Estimates from a network trained on simulations for known or invented materials.

| Compound | Symmetry | System | Functional | Direction-averaged surface stress (tensile positive) [N/m] |
|---|---|---|---|---|
| Zn2VO4F | Pmn21 | (110) surface | ML-r²SCAN+rVV10 | 0.32 |
| Bi₂MoO₁₀Te₂ (010) surface | No. 15 | - | ML-r²SCAN+rVV10 | 0.13 |
| CuNb₃O₂S₃ (100) surface | No. 62 | - | ML-DFT-r2SCAN | -0.53 |
| SrSe₃Sn₃ (121) surface | No. 59 | - | ML-DFT-r2SCAN | 0.25 |
| Y2AgZn2 | P4/mbm | (100) surface | ML-DFT-r2SCAN | 0.64 |
| U₆Sc₂SbTe₄ (001) surface | No. 12 | - | ML-DFT-r2SCAN | 0.55 |
| MoZnKF₆ (121) surface | No. 74 | - | ML-r²SCAN+U+rVV10 | 0.27 |
| Pt₃V (001) surface | No. 139 | - | ML-DFT-r2SCAN | 2.96 |
| Ga₃Nb₂Ta₃ (202̄3) surface | No. 193 | - | ML-DFT-r2SCAN | 2.51 |
| Bi₂ErO₄F (102) surface | No. 123 | - | ML-DFT-r2SCAN | 0.99 |
| Pt₇Pd₁₄Ga₁₄Sc₃ (001) surface | No. 4 | - | ML-DFT-r2SCAN | 1.22 |
| BaCrAu(BAu3) | Pnma | (100) surface | ML-r²SCAN+U | 0.55 |
| OsBa₂RbO₆ (111) surface | No. 225 | - | ML-DFT-r2SCAN | 1.06 |
| yttrium oxycyanamide (011̄1) surface | No. 164 | - | ML-DFT-r2SCAN | 1.61 |
| Pt₃Mg₂Ge₂ (0001) surface | No. 160 | - | ML-DFT-r2SCAN | 1.09 |
| Mg₂CuO₃ (001) surface | No. 12 | - | ML-DFT-r2SCAN | 1.98 |
| SnZnAsP (011) surface | No. 24 | - | ML-DFT-r2SCAN | 1.43 |
| InRh₅Zr₂ (120) surface | No. 55 | - | ML-DFT-r2SCAN | 2.06 |
| TmN | Fm-3m | (110) surface | ML-DFT-r2SCAN | 0.71 |
| InCdAl₂Ba₂Sb₃S₃ (101) surface | No. 15 | - | ML-r²SCAN+rVV10 | 0.31 |
| Zr₅Sr₅O₁₇ (100) surface | No. 58 | - | ML-DFT-r2SCAN | 0.59 |
| Mg₂Sc₃ (001) surface | No. 127 | - | ML-DFT-r2SCAN | 0.46 |
| IrYGe (0001) surface | No. 187 | - | ML-DFT-r2SCAN | 0.12 |
| GaYO3 | Pna21 | (010) surface | ML-DFT-r2SCAN | 0.53 |